# Predictions of a model fitted to DFT for real and hypothetical materials (not first-principles results)

When intermetallic HfZrMnFe in F-43m is calculated with ML-r2SCAN meta-GGA, the permittivity at 633 nm (ε1) is 0.6.
When La4CoS3 (lanthanum cobalt sulfide) in I4/mmm is calculated with ML-r2SCAN+rVV10, the permittivity at 633 nm (ε1) is 0.6.